Calculated results with some random noise added

| crystal | system | theory | reaction energy gain for Sn_Hf(0) + Sr_Hf(-2) → Sn_Hf–Sr_Hf(-2) [eV] |
|---|---|---|---|
| monoclinic HfO2 | Sn substituting for Hf with the Sr_Hf substitutional defect as its nearest neighbour | approximate HSE06 | 0.06 |